# Predictions of a model fitted to DFT for known or invented materials (not calculations)

[ML-r2SCAN] Ga7Mg2Sb(001) surface (P-4m2): WF = 4.35 eV
[ML-r2SCAN] a-Hf0.58Si0.42O1.381N0.413 (remark: a learned potential made the glass): static relative permittivity = 13.3
[ML-r2SCAN] Gd2AsPO8 (P2/m), 300 K: isotope-pure lattice thermal conductivity (LTC) = 2.82 W/m·K
[ML-r²SCAN+rVV10 with HSE06 band edges] tetragonal Ir3Si(101)/orthorhombic PbO(100) contact (remark: this method failed a lab check): Schottky barrier to the conduction band = 0.87 eV
[ML-r²SCAN+rVV10 with HSE06 band edges] cubic ZrN(100)/cubic CdSe(110) contact (remark: this method failed a lab check): Schottky barrier to the conduction band = -0.15 eV
[ML-HSE06 + spin-orbit coupling] Al0.3125Ga0.6875As/Ge0.875Sn0.125 on GaAs(001) (remark: this method failed a lab check): band offset CBM(second layer) − CBM(first layer) = -0.33 eV
[ML-r2SCAN] Al9Co2 (P21/c) (remark: without LO-TO splitting): highest Γ-point phonon frequency = 452 1/cm
[ML-r2SCAN] a-Si0.63Y0.37O1.105N0.473 (remark: a learned potential made the glass): ΔE_form = -2.64 eV atom⁻¹